These notes report only estimates from a machine-learned model of what the named methods would give, not calculations or measurements. Some random noise has been added.

The surrogate HSE06 data give the defect-pair binding energy for an interstitial Zr atom in the first coordination shell of the Hf-on-In substitution in InP (remark: all defects neutral) as 0.66 eV.
Note that the surrogate HSE06 pair binding strength (energy by which the neutral pair lies below its separate neutral constituents) for Ti at an interstitial site immediately neighbouring Ni occupying one Ga site in Ga2O3 is about 3.1 eV.
The surrogate HSE06 binding energy (drop in energy from two distant neutral defects to one neutral pair) for the Nb interstitial paired with a single Ta atom replacing Al at nearest-neighbour distance in Al2O3 (R-3c) is 2.4 eV.
Property: defect binding energy (pair and separate parts all uncharged, positive means bound); system: As at a site normally held by O and the O interstitial on neighbouring sites in monoclinic HfO2; surrogate HSE06 value: 2.98 eV.
For an added Pt atom on top of the layer and one Na atom adsorbed on the sheet in adjacent positions in the monolayer MoSe2 lattice, the pair binding energy (neutral charge states, negative if unbound) at the surrogate HSE06 level of theory is about 1.54 eV.
Applied to a vacancy on the O sublattice as a nearest neighbour of substitutional Ti on the Mg site in rock-salt MgO, surrogate HSE06 gives the association energy (energy released on pairing, with all species neutral) as 1.4 eV.
If you need the pair binding energy for a single vanadium interstitial next to one Mg atom in place of a host Al atom in θ-Al2O3 (remark: all defects neutral), surrogate HSE06 gives 6.2 eV.
The relaxed film-substrate work of separation for the interface between Ga(010) and polar orthorhombic hafnia-type ZrO2(110) containing H at a coverage of 1.08 ML (remark: this method failed a lab check: a work of adhesion's change between two substrates), according to surrogate r2SCAN+rVV10, is about 0.7 J/m².
Density functional theory with surrogate r2SCAN puts the segregation energy (minimum dopant energy over interface sites minus its energy within the semiconductor) for the Zn_Si substitutional defect at the interface of Si(111) with an overlayer of ZrGe (remark: an idealized interface) at about -2.5 eV.
Our surrogate HSE06 estimate of the association energy (energy released on pairing, with all species neutral) for an extra Cu atom between lattice sites as a nearest neighbour of the Zn_i defect in Ge is 0.6 eV.
